According to ML-r2SCAN shifted to the HSE06 gap, Ag3As2P3Sr5 (space group No. 2) has an index of refraction at 589 nm of 3.55.
At the ML-DD-r2SCANH with spin-orbit coupling level, Li2BaZn2SiTe2 (space group R-3m) shows an energy by which the lowest direct gap exceeds the band gap with the DD-r2SCANH functional of 0.495 eV.
According to ML-r²SCAN, CuGe4O12Y2 (space group No. 2) has a phonon free energy F_ph(298 K) of 45 meV per atom.
According to ML-r2SCAN+rVV10, the potassium thallium cadmium chloride KTl2CdCl5 (space group No. 71) has a m_e* along c of 1.24 m0.
At the ML-r2SCAN shifted to the HSE06 gap level, the lithium copper manganese selenide LiCuMnSe2 (space group No. 119) shows a static electronic birefringence of 0.052.
According to ML-r²SCAN, the titanium zirconium mercury nitride Ti2ZrHgN (space group No. 63) has a reflectivity at 633 nm of 53.7 %.
According to ML-r²SCAN, Ba4PbS5 (space group C2/m) has an energy of the next conduction band above the lowest one of 0.44 eV.
At the ML-r²SCAN level, the lanthanum cobalt silicide La2CoSi (space group No. 11) shows a ħω_p,min of 1.62 eV.